# Learned estimates of DFT results (not calculations)

## Mn$_2$V$_4$FeOs (space group P4/mmm)
ML-DFT-r2SCAN results
volumetric mass density: 8.91 g/cm³

## Nb2CuZn2Al (space group C2/m)
ML-DFT-r2SCAN results
volumetric mass density: 7.74 g/cm³

## N21H21FP (space group R3)
ML-r2SCAN+rVV10 results
volumetric mass density: 1.53 g/cm³

## Ag2SiTaS6 (space group Pnma)
ML-r2SCAN+rVV10 results
volumetric mass density: 4.72 g/cm³